Crystal & Space group & Functional & Remark & Result \\
\hline
W(110)–BaO-terminated cubic perovskite-structured BaZrO$_{3}$(001) interface & - & ML-r2SCAN+rVV10 with HSE06 band edges & - & electron barrier 0.88 eV \\
Ta$_{3}$Nb$_{2}$C(110) surface & P4$_{1}$32 & ML-RPBE & - & adsorption energy of H by RPBE -1.04 eV \\
ordered Hf$_{0.75}$Ti$_{0.25}$(21$\bar{3}$0) surface & P$\bar{6}$m2 & ML-RPBE & - & adsorption energy of OH by RPBE -2.16 eV \\
a-Al$_{78}$B$_{17}$Si$_{5}$ & - & ML-r2SCAN & a learned potential made the glass; the modulus is about 15% above a fully relaxed glass's & Young's modulus 96 GPa \\
YNi/GaN(000$\bar{1}$) interface & - & ML-r2SCAN & - & interface energy 0.05 J/m² \\
non-crystalline Ag$_{87}$S$_{7}$Ge$_{6}$ & - & ML-r2SCAN+rVV10 & a learned potential made the glass & formation energy 0.05 eV/atom \\
SrCaLa5Sc2Se5 & Pmmn & ML-r2SCAN+rVV10 & - & shear modulus 30.8 GPa \\
Na8Pu6ScVS16 & Cm & ML-r2SCAN & - & predicted band gap 0.27 eV \\
NiHf$_{2}$(211) surface & I4/mcm & ML-r2SCAN & - & work function 4.00 eV \\
ThS$_{2}$O$_{6}$ & Pbcn & ML-r2SCAN+rVV10 & - & predicted band gap 4.35 eV \\
Co3W on amorphous Al2O3 & - & ML-r2SCAN & a learned potential made the glass & unrelaxed work of separation 1.82 J/m² \\
strontium zincate & P4/m & ML-HSE06 & - & static permittivity 13.3 \\
junction between NaSbO$_{3}$ and LaScO$_{3}$, coherently strained to (001)-oriented YAl$_{0.5}$Sc$_{0.5}$O$_{3}$ & - & an ML model of a dielectric-dependent hybrid + SOC & this method failed a lab check & hole barrier from the first layer into the second -1.01 eV \\
Sr$_{2}$TiSnO$_{6}$ & Fm$\bar{3}$m & ML-PBE0 & - & static permittivity 38.7 \\
Sn(100) (I4$_{1}$/amd)/CuNbO$_{3}$(110) (C2/m) & - & ML-r2SCAN+rVV10 & this method failed a lab check & work of separation 0.65 J/m² \\
K$_{3}$MoN$_{3}$ & C2/m & ML-r2SCAN & - & shear modulus 18.1 GPa \\